Predictions of a model fitted to DFT for possibly hypothetical materials:

Pd(001) on a Si3N4(0001) (β-silicon nitride structure) substrate by ML-r2SCAN+rVV10 with HSE06 band edges => Schottky barrier height for electrons 4.20 eV
ordered BaZr0.125Ti0.875O3 (space group I4mm), Zr and Ti on each other's sites, charge: 0 by ML-DFT-r2SCAN => total energy change on exchanging the positions of two nearby atoms -0.06 eV
PdSnSe3 (space group C2/m) by ML-r2SCAN+rVV10 => B0 26.1 GPa
amorphous SiO2/HfO2 with an oxide layer of 50% Lu and 50% Y, at 3.6×10¹⁴ cations/cm² by ML-DFT-r2SCAN (remark: a learned potential made the glass; this method failed a lab check; the HfO2 is largely crystalline) => gate threshold voltage shift -0.312 V
Zn6Ga10Rh4Au5 (space group Immm) by ML-DFT-r2SCAN => formation energy from the elements -0.33 eV atom⁻¹
Cu3Pd4O12 (space group Im-3) by ML-DFT-r2SCAN => intraband plasma frequency 1.79 eV
ZrPt4AuHg (space group R3) by ML-DFT-r2SCAN => predicted band-gap energy 0.00 eV
SrSn2O3 (space group C2/c) by ML-DFT-HSE06 => predicted band-gap energy 1.85 eV
La0.45Si0.32Y0.2Sc0.03OxNy glass (N/(N+O) = 0.4) by ML-DFT-r2SCAN (remark: a learned potential made the glass) => predicted bandgap with tail states 2.84 eV
In0.3125Al0.6875As0.4375Sb0.5625/AlxGa1−xSb (x = 0.0625) heterojunction, strained to InP (001) by ML-HSE06+SOC (remark: this method failed a lab check) => valence band offset Ev(In0.3125Al0.6875As0.4375Sb0.5625) − Ev(Al0.0625Ga0.9375Sb) -0.57 eV
Sb2OS2 (space group P-1), F(S), under the most favorable growth conditions for the defect by ML-r2SCAN+rVV10 with HSE06 band edges (remark: further charges may be stable) => defect formation energy with EF halfway between the VBM and CBM 0.09 eV
Ge42Sb29Se12Te17 glass by ML-r2SCAN+rVV10 (remark: a learned potential made the glass) => elastic modulus 36.1 GPa